AgBO14Te4 (space group P21/c); ML-r2SCAN shifted to the HSE06 gap; efficiency of an ideal solar cell 0.5 μm thick by direct absorption 14 %
ZnSCl2 (space group R3); ML-r2SCAN shifted to the HSE06 gap; direct absorption at 589 nm 0 per μm